Estimates for ideal, clean interfaces

At the estimated r2SCAN+rVV10 level, NbIr(100) deposited on V3B2(100) shows a work of interfacial separation of 5.8 J/m².
According to estimated r2SCAN+rVV10, V3Sb(110) deposited on Pd4S(001) has a work of interfacial separation of 5.4 J/m².
At the estimated r2SCAN+rVV10 level, P63/mmc Ti3Al(0001) on P6222 NbGe2(0001) shows a work of interfacial separation of 4.5 J/m².
At the estimated r2SCAN+rVV10 level, TiAl(101) deposited on CaS(100) (remark: this method failed a lab check: work of separation) shows a work of interfacial separation of 0.9 J/m².
According to estimated r2SCAN+rVV10, ScPd3(110) deposited on ScRh3(110) has a work of interfacial separation of 4.8 J/m².
At the estimated r2SCAN+rVV10 level, AuSn4(010) deposited on Ti3SiC2(0001) shows a work of interfacial separation of 3.4 J/m².
According to estimated r2SCAN+rVV10, Cu3Al(100) deposited on FeBO3(10-11) (remark: this method failed a lab check: work of separation) has a work of interfacial separation of 1.7 J/m².
At the estimated r2SCAN+rVV10 level, AuZn(110) deposited on Hf3Ge(110) shows a work of interfacial separation of 3.9 J/m².
At the estimated r2SCAN+rVV10 level, Pn-3m Ag2O(100) on Cmce KO(110) shows a work of interfacial separation of 1.2 J/m².
At the estimated r2SCAN+rVV10 level, SiO2(101) (P41212) deposited on AlF3(0001) shows a work of interfacial separation of 2.6 J/m².
According to estimated r2SCAN+rVV10, Mg(0001) on CaTiO3(001) (orthorhombic perovskite structure) (remark: this method failed a lab check: a work of adhesion's change between two substrates) has a work of separation (WoS) of 0.9 J/m².
At the estimated r2SCAN+rVV10 level, SiO2(001) (P41212) deposited on LiB3O5(100) shows a work of interfacial separation of 1.8 J/m².
At the estimated r2SCAN+rVV10 level, CoSn(10-10) deposited on VB(010) shows a work of interfacial separation of 3.9 J/m².
At the estimated r2SCAN+rVV10 level, ZrSiS(001) deposited on BiGaO3(100) (remark: this method failed a lab check: work of separation) shows a work of interfacial separation of 0.5 J/m².
At the estimated r2SCAN+rVV10 level, Fd-3m LuRh2(111) on Pm-3m TmTl(100) shows a work of interfacial separation of 3.9 J/m².
At the estimated r2SCAN+rVV10 level, Pt(111) deposited on IrF3(01-12) (remark: this method failed a lab check: work of separation) shows a work of interfacial separation of 1.2 J/m².
At the estimated r2SCAN+rVV10 level, Ti5Al2C3(0001) deposited on Ba2OTe(001) (remark: this method failed a lab check: work of separation) shows a work of interfacial separation of 1 J/m².
At the estimated r2SCAN+rVV10 level, RuAl(100) deposited on Si(110) (remark: this method failed a lab check: work of separation) shows a work of interfacial separation of 6.2 J/m².
At the estimated r2SCAN+rVV10 level, P4/mcc NbTe4(110) on Cmcm CaSO4(001) (remark: this method failed a lab check: work of separation) shows a work of interfacial separation of 0.2 J/m².
At the estimated r2SCAN+rVV10 level, BaMg2Sb2(0001) deposited on AgLaOS(102) shows a work of interfacial separation of 1 J/m².
At the estimated r2SCAN+rVV10 level, Ho(10-10) deposited on LuNbO4(010) (remark: this method failed a lab check: work of separation) shows a work of interfacial separation of 1.6 J/m².
At the estimated r2SCAN+rVV10 level, P42/n Hf3Ge(100) on R-3c LaAlO3(01-12) (remark: this method failed a lab check: work of separation) shows a work of interfacial separation of 2.1 J/m².
At the estimated r2SCAN+rVV10 level, Na(100) deposited on Ba2ZnO3(001) (remark: this method failed a lab check: work of separation) shows a work of interfacial separation of 0.6 J/m².
At the estimated r2SCAN+rVV10 level, RuAl(110) on B-ended MgB2(10−14) (aluminium diboride structure) (remark: this method has passed no lab check, and failed one on pairs that react) shows a work of separation (WoS) of 2.8 J/m².